# Values estimated by a neural network for real and hypothetical materials

Zr3O3N2 [Cm], Nb on Zr's site by ML-DFT-HSE06 (remark: further charges may be stable) -> transition level above valence band (+1/0) 3.1 eV
orthorhombic zinc orthostannate [Imma], Te-on-O substitution (Te_O) by ML-r2SCAN with HSE06 band edges (remark: further charges may be stable) -> transition level above valence band (+1/0) 1.3 eV
cubic magnesium scandium selenide [Fd-3m], Hf-on-Sc substitution (Hf_Sc) by ML-r2SCAN with HSE06 band edges (remark: further charges may be stable) -> transition level above valence band (+1/0) 1.9 eV
Al2Ga4Sb5P [P-3], Mn on Al's site by ML-r2SCAN+rVV10 with HSE06 band edges (remark: further charges may be stable) -> transition level above valence band (+1/0) 0.0 eV
tetragonal AsO(PO4) [P4/n], F-on-O substitution (F_O) by ML-DFT-HSE06 (remark: further charges may be stable) -> transition level above valence band (+1/0) 3.8 eV
monoclinic strontium dialuminate [C2/c], Al vacancy defect (Vac_Al) by ML-r2SCAN with HSE06 band edges (remark: further charges may be stable) -> transition level above valence band (+1/0) 0.8 eV
hexagonal aluminum nitride [P63mc], C-on-N substitution (C_N) by ML-PBE0 (remark: further charges may be stable) -> transition level above valence band (+1/0) 1.0 eV
monoclinic Cs3VO3S [P21/m], S interstitial (S_i) by ML-r2SCAN with HSE06 band edges (remark: further charges may be stable) -> transition level above valence band (+1/0) 0.7 eV
orthorhombic TaAlO4 [Pna21], H at an interstitial site (H_i) by ML-DD-RSH-CAM (remark: further charges may be stable) -> transition level above valence band (+1/0) 5.6 eV
orthorhombic strontium yttrium oxide [Cmcm], Cl-on-O substitution (Cl_O) by ML-DFT-HSE06 (remark: further charges may be stable) -> transition level above valence band (+1/0) 4.7 eV
monoclinic YAl7N8 [Cm], N vacancy defect (Vac_N) by ML-r2SCAN with HSE06 band edges (remark: further charges may be stable) -> transition level above valence band (+1/0) 3.7 eV
CuInGeSe4 [I-4], Sn on Ge's site by ML-DFT-HSE06 (remark: further charges may be stable) -> transition level above valence band (+1/0) 0.0 eV
tetragonal Hf2GeO6 [I41/a], Ge vacancy defect (Vac_Ge) by ML-DFT-HSE06 (remark: further charges may be stable) -> transition level above valence band (+1/0) 1.8 eV
rhombohedral GaAlF6 [R-3], S-on-F substitution (S_F) by ML-r2SCAN with HSE06 band edges (remark: further charges may be stable) -> transition level above valence band (+1/0) 3.8 eV
orthorhombic Ta2Pd3Se8 [Pbam], Sn-on-Ta substitution (Sn_Ta) by ML-r2SCAN with HSE06 band edges (remark: further charges may be stable) -> transition level above valence band (+1/0) 0.3 eV
monoclinic yttrium disilicate [P21/c], Rh-on-Y substitution (Rh_Y) by ML-DFT-HSE06 (remark: further charges may be stable) -> transition level above valence band (+1/0) 0.7 eV